Estimated by a model fitted to DFT

Formula & Symmetry & Case & Functional & Remark & Transition level below conduction band (-2/-3) [eV] \\
\hline
monoclinic HfO2 & P21/c & Ca on Hf's site next to Li on Hf's site & surrogate DFT-HSE06 & shallow levels aren't counted & 4.01 \\